Rough figures, taken from calculations and perturbed at random

approximate HSE06 gives a vacancy of Hf next to interstitial H in ferroelectric orthorhombic HfO2 (remark: the host may rearrange around v_Hf–H_i(+1); v_Hf(0) can rearrange into a lower defect; the host may rearrange around v_Hf(0); v_Hf can rearrange into a lower defect) a pair binding energy (v_Hf(0) + H_i(+1) → v_Hf–H_i(+1)) of 1.36 eV.